Values estimated by a neural network for known or invented materials (not calculations).

[ML-HSE06] hexagonal Au2Cd (#194): predicted band gap Eg = 0.00 eV
[ML-RPBE] tetragonal Fe2Zn (#140), (101) face: surface energy γ = 1.55 J/m²